Estimated by a model fitted to DFT

* I-4 ZnGa2Te4(100) on Fm-3m SrF2(110): ML-predicted r²SCAN+rVV10 work of separation W$_{sep}$ 0.2 J m⁻²
* AuSn(10$\bar{1}$0) [P6$_3$/mmc]/TiRu(111) [Pm$\bar{3}$m]: ML-predicted r²SCAN+rVV10 work of separation W$_{sep}$ 3.5 J m⁻²
* TaN(10$\bar{1}$1) [P$\bar{6}$m2]/Li$_3$Sb(110) [Fm$\bar{3}$m]: ML-predicted r²SCAN+rVV10 (remark: this method failed a lab check: work of separation) work of separation W$_{sep}$ 2 J m⁻²
* FeAl$_3$Si$_2$(100) [Pbcn]/CaTi$_2$O$_4$(001) [Cmcm]: ML-predicted r²SCAN+rVV10 work of separation W$_{sep}$ 2.2 J m⁻²
* Im-3m V(110) on P4/mbm V3B2(100): ML-predicted r²SCAN+rVV10 work of separation W$_{sep}$ 5.9 J m⁻²
* NdZn(100) [Pm$\bar{3}$m]/Bi$_2$Te$_2$S(0001) [R$\bar{3}$m]: ML-predicted r²SCAN+rVV10 (remark: this method failed a lab check: work of separation) work of separation W$_{sep}$ 1.8 J m⁻²
* V$_5$Si$_3$(101) [I4/mcm]/CuInSe$_2$(101) [I$\bar{4}$2d]: ML-predicted r²SCAN+rVV10 (remark: this method failed a lab check: work of separation) work of separation W$_{sep}$ 2.4 J m⁻²
* CoSn(10$\bar{1}$0) [P6/mmm]/Ni$_3$B(010) [Pnma]: ML-predicted r²SCAN+rVV10 work of separation W$_{sep}$ 4.4 J m⁻²